Wherever a method is named below, the value is a machine-learned estimate of what it would give, not a calculation or measurement. Some random noise has been added.

For reference, the surrogate HSE06 binding energy (separated minus paired, all defects neutral) for germanium containing a substitutional La atom and an interstitial Ta atom as nearest neighbours is about 2.2 eV.
The surrogate HSE06 association energy (energy released on pairing, with all species neutral) for the nearest-neighbour configuration of the W_i defect and the Mn-on-Ge substitution in SiGe is about 2.28 eV.
For a system consisting of interstitial Pt paired with Ru occupying one Si site at nearest-neighbour distance in SiGe (remark: all defects neutral), the surrogate HSE06 pairwise binding energy is about 1.5 eV.
For reference, the surrogate HSE06 total cluster binding energy for a vacancy with one Be and three Sb on neighbouring lattice sites in Si (remark: all defects neutral) is about 6.3 eV.
We consider one Co atom in an interstitial position and one Al atom in place of a host Ge atom side by side in Ge, for which the surrogate HSE06 pair binding strength (energy by which the neutral pair lies below its separate neutral constituents) is 1.29 eV.
In the surrogate HSE06 description of the defect in Ge (Fd-3m) made by adding an extra Cl atom between lattice sites to a cluster of three In substituted next to a vacancy, the interstitial detachment energy (cost of moving the added interstitial far from the cluster, all species neutral) is about 3.4 eV.
The surrogate HSE06 data give the total vacancy-dopant binding energy for the vacancy-dopant cluster N3ZnV in Si (Fd-3m) (remark: all defects neutral) as 9.0 eV.
The binding energy of the added interstitial for the H_i defect held at a vacancy decorated with one Te on adjacent substitutional sites in Ge (remark: all defects neutral), according to surrogate HSE06, is 2.53 eV.
The predicted pair dissociation energy (energy needed to split the neutral pair into isolated neutral defects) for one Ni atom in an interstitial position directly beside one Ta atom in an interstitial position in SiGe, ordered as zinc blende (the real alloy is random), using surrogate HSE06, is 1.0 eV.
The surrogate HSE06 prediction for the attachment energy (one extra neutral interstitial joining a neutral cluster, positive if bound) of the Zn3V cluster in Ge (Fd-3m) after capturing the Ag interstitial is 2.92 eV.
Density functional theory with surrogate HSE06 puts the binding energy (neutral pair relative to its separate neutral parts, positive if bound) for Co substituting for Si and Sc at a site normally held by Si on neighbouring sites in silicon at 1.55 eV.
If you need the defect-defect binding energy for Ba on the Si sublattice as a nearest neighbour of W at an interstitial site in SiGe, ordered as zinc blende (the real alloy is random) (remark: all defects neutral), surrogate HSE06 gives 2.44 eV.
The surrogate HSE06 functional places the pair binding energy for the first-neighbour pair formed by the Cu_i defect and C at a site normally held by Ge in SiGe, ordered as zinc blende (the real alloy is random) (remark: all defects neutral) at 0.0 eV.
